Ni4AlSi [Pmc21] by ML-DFT-r2SCAN → elastic shear modulus 79 GPa